Estimated by a model fitted to DFT

* rock-salt MgO, complex of Ge in place of one Mg atom and Sc at a Mg site: ML-predicted HSE06 (remark: shallow levels aren't counted) +1/-1 ionization level above the VBM 5.53 eV
* zinc-blende InP [F-43m], interstitial N beside S replacing a P atom: ML-HSE06 (remark: shallow levels aren't counted) +2/+1 level relative to the VBM 0.08 eV
* α-quartz SiO2, Li interstitial adjacent to Ge on the Si sublattice: estimated HSE06 (remark: shallow levels aren't counted) +1/-1 thermodynamic level (from VBM) 5.45 eV
* rutile SnO2 [P42/mnm], S_O substitution next to Sc substituting for Sn: estimated HSE06 (remark: shallow levels aren't counted) thermodynamic charge transition level (+5/+3) from the valence band 1.01 eV
* zircon, ZrSiO4, Sc occupying one Zr site immediately neighbouring the Mn-on-Si substitution: surrogate HSE06 (remark: shallow levels aren't counted) ε(-1/-2) − E_V 3.32 eV
* α-Al2O3, one K atom in an interstitial position adjacent to Fe at a site normally held by Al: ML-HSE06 (remark: shallow levels aren't counted) E(0/-1) − E_VBM 6.8 eV
* 4H-SiC [P63mc], B in place of one Si atom beside Au substituting for Si: ML-HSE06 (remark: shallow levels aren't counted) -2/-3 level relative to the VBM 2.31 eV
* wurtzite GaN, Sn on Ga's site next to interstitial Fe: ML-HSE06 (remark: shallow levels aren't counted) ε(+3/+2) − E_V 0.33 eV
* alpha-quartz GeO2, 1NN complex of N substituting for O with a single Li interstitial: ML-HSE06 (remark: shallow levels aren't counted) ε(+2/+1) above the valence band maximum 0.44 eV
* β-Ga2O3, nearest-neighbour configuration of the Mo_Ga substitutional defect and the Sn-on-Ga substitution: surrogate HSE06 (remark: shallow levels aren't counted) thermodynamic +2/+1 level above the valence band 2.8 eV
* fluorite CaF2, one N atom in place of a host F atom adjacent to a single Ge atom replacing Ca: ML-predicted HSE06 (remark: shallow levels aren't counted) transition level above valence band (+1/0) 3.89 eV
* β-Si3N4, As on N's site next to Ca on Si's site: surrogate HSE06 (remark: shallow levels aren't counted) position of the +3/+1 level above the VBM 0.88 eV